Note: every value here is a machine-learned estimate of the named method's result; none was calculated or measured. Some random noise has been added.

Result for the tantalum-silicon pair (Taᵢ–Si(O)) in α-quartz GeO₂, ML-predicted hybrid DFT (HSE06) level, pairing energy for neutral pair from neutral constituents (positive if bound): 1.79 eV.
With the ML-predicted hybrid DFT (HSE06) functional, the association energy (positive = bound) for neutral defects for As on C's site next to Na on Si's site in 3C-SiC (F-43m) works out to 2.41 eV.
If ML-predicted hybrid DFT (HSE06) is used for oxygen at a site normally held by S immediately neighbouring silicon on the S sublattice in tungsten disulfide monolayer, the resulting neutral-pair binding energy (positive when the pair is more stable than its separate neutral parts) is about 0.0 eV.
With ML-predicted hybrid DFT (HSE06), the binding energy of the complex for neutral pair from neutral constituents (> 0 is attractive) for a vacancy of O next to C on O's site in rhombohedral LaAlO3 (R-3c) is 4.0 eV.
For reference, the ML-predicted hybrid DFT (HSE06) binding energy of the complex for neutral pair from neutral constituents (energy cost of separating the pair) for Mo on Si's site next to P on O's site in ZrSiO4 (I41/amd) is 2.5 eV.
Applied to a Hf vacancy defect paired with Au in an interstitial position (Vac<sub>Hf</sub>–Au<sub>i</sub>) in monoclinic HfO<sub>2</sub>, ML-predicted hybrid DFT (HSE06) gives the complex binding energy (positive = bound) for neutral pair from neutral constituents as about 7.2 eV.
